Estimates, from a fitted model

# ML-estimated CTE [10⁻⁶/K]; ML-estimated heat of formation [eV/atom]; ML-estimated modulus of rigidity [GPa]
Ti3Si0.6Sn0.4C2: 9.3 -0.9 129
In6PbS10: 13.4 -0.70 24.4
Al0.9Yb0.1BO3: 5.5 -3.1 107
Cd0.91Cu0.09: 28.3 0.00 18.3
orthorhombic Ta2MoO8 (Pbam): 1.5 -2.6 63
Mg3Ge3Al2O12: 6.7 -2.7 85
Mo0.38V0.62: 7.8 -0.11 62
VCrSeO6: 11.4 -1.8 35.9
Ni0.1B0.9: 6.9 -0.11 175
CaMg3Nb2Se3O18: 9.5 -2.1 41.9
GdW2: 6.8 0.05 64
Fe1.4Co0.6N0.658C0.262: 10.7 -0.10 80
monoclinic Cs3NdB2O6 (P21/c): 17.9 -2.7 17.8
nickel(II) hydride (NiH2): 15.5 0.01 60
PbAl2Mn2O8: 5.3 -2.4 46.3
Pt0.64Ru0.36: 7.8 0.01 133
Mo0.35Ta0.65: 6.6 -0.14 75
La21Se8: 11.8 -1.2 25.1